# Properties predicted by machine learning (not simulated directly)

crystal, symmetry, functional, R at the reflectance dip [%]
Pd5Cu2Ag2, "P-1, #2", ML-r2SCAN, 52.8
ScPd2AuSi2, P-3m1, ML-r2SCAN, 39.9
Sc6SbS4, "Cmcm, #63", ML-r2SCAN, 24.3
Ca5AuIn4, P4/mmm, ML-r2SCAN, 48.7
ScAuZn3, "Imm2, #44", ML-r2SCAN, 49.9
La3Y3Si4Ir4Ru4S4, "Pmmn, #59", ML-r2SCAN, 38.4
Y8HfSc3Ga4, "I-42m, #121", ML-r2SCAN, 43.9
La2IrPdB2, "P-6m2, #187", ML-r2SCAN, 40.7
Ca5Hf10Ir6Au4, I4/mmm, ML-r2SCAN, 36.6
Ta3Nb2AlZnCo, Pmm2, ML-r2SCAN, 53.0
Ti3SnB4, "P3m1, #156", ML-r2SCAN, 44.9
Dy5Y10Ti8Cr3Ru4, "C2/m, #12", ML-r2SCAN, 48.9
NdMoSn, P63mc, ML-r2SCAN, 46.0
BaPtGa6, "Amm2, #38", ML-r2SCAN, 54.5
Ba6SiN2, R-3, ML-r2SCAN+rVV10, 26.9
ScPd5Si, "P4/mmm, #123", ML-r2SCAN, 53.1
Ti4MoGa3, "I4/mmm, #139", ML-r2SCAN, 52.0
Ti2Tc3Sr2, "Pm, #6", ML-r2SCAN, 48.4
NdRh2Si2, "I4/mmm, #139", ML-r2SCAN, 38.2
ordered Zn2Ge0.5Sn0.5, "F-43m, #216", ML-r2SCAN, 78.1
La2AlSi3, "Imm2, #44", ML-r2SCAN, 43.3
La8Y4ScTe10S3, R3, ML-r2SCAN+rVV10, 17.0
Ba2Ir2Al2B, C2/m, ML-r2SCAN, 35.9
Co5Ge3, "Cmmm, #65", ML-r2SCAN, 42.0